# Values estimated by a neural network (not first-principles results)

[ML-r2SCAN] LiSc2Pt2 (space group Immm): plasma frequency = 4.18 eV
[ML-r2SCAN+rVV10] ML PtSe2 on a Sn (101) electrode: unrelaxed work of separation = 0.48 J/m²
[ML-r2SCAN] Fe3LiSi4 (space group R3), (01-12) surface: surface energy = 1.71 J/m²
[ML-r2SCAN+rVV10 with HSE06 band edges] orthorhombic Ga (001) contact to tetragonal InGaP2 (112) [zincblende (110)] (remark: this method failed a lab check): electron barrier = 1.05 eV
[ML-r2SCAN] Ca3B2Pd3O12 (space group P-3m1), at a temperature of 300 K: isotopically pure lattice thermal conductivity = 13.2 W/(m K)
[ML-r2SCAN+rVV10] amorphous Si57Mg22B21 oxide (remark: a learned potential made the glass): density = 2.35 g/cm³
[ML-r2SCAN] SrCd3O4 (space group Pm-3m), (310) face: surface energy = 0.81 J/m²
[ML-r2SCAN+rVV10] amorphous Al82Ca18 oxynitride with 62% N (remark: a learned potential made the glass): Young's modulus = 171 GPa